Estimated by a model fitted to DFT

With ML-predicted r²SCAN+rVV10, we obtain for Fm-3m ErAs(100) on F-43m NbFeSb(110) (remark: this method failed a lab check: work of separation) a work of separation of 1.81 J m-2.
Calculations on the Gd2BiO2 (001)/cubic PbTiO3 (110) interface with ML-predicted r²SCAN+rVV10 (remark: this method failed a lab check: work of separation) yield a work of separation of 2.45 J m-2.
With ML-predicted r²SCAN+rVV10, we obtain for the CdSiAs2 (110)/RbDyO2 (10-11) interface a work of separation of 0.85 J m-2.
With ML-predicted r²SCAN+rVV10, we obtain for the Pt3Si (11-1)/SrHCl (001) interface (remark: this method failed a lab check: work of separation) a work of separation of 0.55 J m-2.
With ML-predicted r²SCAN+rVV10, we obtain for I4/m Nb4N5(001) on Pm-3m TbZn(100) a work of separation of 3.19 J m-2.
With ML-predicted r²SCAN+rVV10, we obtain for CuZn(110) on V2C(111) (ζ-Fe2N structure) (remark: this method has passed no lab check, and failed one on pairs that react) a work of separation of 3.07 J m-2.
With ML-predicted r²SCAN+rVV10, we obtain for the Nb3Sn (100)/cubic GeTe (100) interface (remark: this method failed a lab check: work of separation) a work of separation of 2.41 J m-2.
Calculations on the Nb4N5 (001)/SrTe (100) interface with ML-predicted r²SCAN+rVV10 (remark: this method failed a lab check: work of separation) yield a work of separation of 1.02 J m-2.
Calculations on the K2PtS2 (011)/GaGeTe (0001) interface with ML-predicted r²SCAN+rVV10 yield a work of separation of 0.27 J m-2.
Calculations on the GaSb (110)/ZnIn2Te4 (100) interface with ML-predicted r²SCAN+rVV10 yield a work of separation of 0.46 J m-2.
With ML-predicted r²SCAN+rVV10, we obtain for the TaIr3 (100)/Ni3Sn4 (001) interface a work of separation of 3.85 J m-2.
Calculations on Fm-3m Pt(100) on Fd-3m ZnAl2O4(110) with ML-predicted r²SCAN+rVV10 (remark: this method failed a lab check: work of separation) yield a work of separation of 1.57 J m-2.